palladium(111)/MgPdF₆(213̄2̄) Schottky contact by ML-r²SCAN+rVV10 with HSE06 band edges (remark: this method failed a lab check) -> Schottky barrier to the conduction band 0.75 eV
SrPd₅(101̄0)/cobalt chromite (100) Schottky contact by ML-r²SCAN+rVV10 with HSE06 band edges (remark: this method failed a lab check) -> Schottky barrier to the conduction band 1.98 eV
Co₂FeAl(100)/Al₅C₃N(0001) Schottky contact by ML-r²SCAN+rVV10 with HSE06 band edges (remark: this method failed a lab check) -> Schottky barrier to the conduction band 0.63 eV
Fm-3m Ag(100) on Pm-3m Ca3PN(110) by ML-r²SCAN+rVV10 with HSE06 band edges (remark: this method failed a lab check) -> Schottky barrier to the conduction band 1.62 eV
lanthanum tristannide (110)/hexagonal cadmium sulfide (101̄0) Schottky contact by ML-r²SCAN+rVV10 with HSE06 band edges (remark: this method failed a lab check) -> Schottky barrier to the conduction band 0.09 eV
tungsten disilicide (101)/Zr₂N₂S(0001) Schottky contact by ML-r²SCAN+rVV10 with HSE06 band edges (remark: this method failed a lab check) -> Schottky barrier to the conduction band -0.15 eV
Im-3m Nb(110) on Immm LiC(101) by ML-r²SCAN+rVV10 with HSE06 band edges (remark: this method failed a lab check) -> Schottky barrier to the conduction band 0.52 eV
silver(111)/indium monosulfide (100) Schottky contact by ML-r²SCAN+rVV10 with HSE06 band edges (remark: this method failed a lab check) -> Schottky barrier to the conduction band 0.04 eV
palladium diarsenide (100)/arsenic telluride (100) Schottky contact by ML-r²SCAN+rVV10 with HSE06 band edges (remark: this method failed a lab check) -> Schottky barrier to the conduction band 0.26 eV
ScNi₂(111)/tetragonal SrZrN₂(001) Schottky contact by ML-r²SCAN+rVV10 with HSE06 band edges (remark: this method failed a lab check) -> Schottky barrier to the conduction band 0.07 eV
niobium(110)/tin diselenide (0001) Schottky contact by ML-r²SCAN+rVV10 with HSE06 band edges (remark: this method failed a lab check) -> Schottky barrier to the conduction band 0.32 eV
rhenium(0001)/strontium bismuth tantalate (110) Schottky contact by ML-r²SCAN+rVV10 with HSE06 band edges (remark: this method failed a lab check) -> Schottky barrier to the conduction band 0.49 eV
CoGa₃(001)/calcium scandate (001) Schottky contact by ML-r²SCAN+rVV10 with HSE06 band edges (remark: this method failed a lab check) -> Schottky barrier to the conduction band 1.57 eV
potassium(111)/zinc fluoride (100) Schottky contact, coincidence cell 2 by ML-r²SCAN+rVV10 with HSE06 band edges (remark: this method failed a lab check) -> Schottky barrier to the conduction band 0.23 eV
calcium(100)/tetragonal germanium dioxide (100) Schottky contact by ML-r²SCAN+rVV10 with HSE06 band edges (remark: this method failed a lab check) -> Schottky barrier to the conduction band -0.26 eV
body-centered cubic tungsten(100)/sodium hydride (100) Schottky contact by ML-r²SCAN+rVV10 with HSE06 band edges (remark: this method failed a lab check) -> Schottky barrier to the conduction band 0.56 eV